Machine-learning estimates, not calculations

crystal; functional; work of separation [J m⁻²]
CrO2(100) [P4_2/mnm]/Pm(0001) [P6_3/mmc] junction; ML-r²SCAN+rVV10; 3.54
Fm-3m ThP(100) on Pm-3m LaPd3(110); ML-r²SCAN+rVV10; 2.65